Surrogate-model predictions

surrogate r²SCAN+rVV10 gives Pm-3n V3Sn(110) on Fm-3m Ag(100) an ideal work of separation of 2.78 J m⁻².
surrogate r²SCAN+rVV10 gives P63/mmc Be(10-10) on Cmcm Hf3AlN(001) an ideal work of separation of 3.29 J m⁻².